ML estimates for real and hypothetical materials (not simulated directly).

With ML-r²SCAN, we obtain for Cu2Hf2O5 (space group C2/m, #12) a conduction-band effective mass of 0.9 m0.
Calculations on Sr2BeAs2 (space group Ibam, #72) with ML-r2SCAN+rVV10 yield a conduction-band effective mass of 0.5 m0.
With ML-r2SCAN+U+rVV10, we obtain for Pd(SO4)2 (space group C2/m) a conduction-band effective mass of 4 m0.
Calculations on CsGaSe3 (space group P2_1/c, #14) with ML-r2SCAN+rVV10 yield a conduction-band effective mass of 1.5 m0.